Calculated results with some random noise added

[approximate HSE06] HfZrO4 (space group Pc), Sc at a site normally held by Hf and a single O vacancy on neighbouring sites, an ordered alloy: -1/-2 charge-state transition energy above the VBM = 5.53 eV
[approximate HSE06] monoclinic HfO2, Ba substituting for Hf next to a Cu atom at an interstitial site (remark: Ba_Hf–Cu_i(+3) may not be converged; the host may rearrange around Ba_Hf–Cu_i(+3)): +3/+2 level, VBM-referenced = 0.59 eV
[approximate HSE06] monoclinic ZrO2, C on O's site next to Si on Zr's site: ε(+4/+3) above the valence band maximum = 3.54 eV
[approximate HSE06] corundum (Al2O3), Zr_Al substitutional defect adjacent to the F-on-O substitution (remark: some electrons of F_O–Zr_Al(-3) may be the host's own): transition level above valence band (-2/-3) = 7.73 eV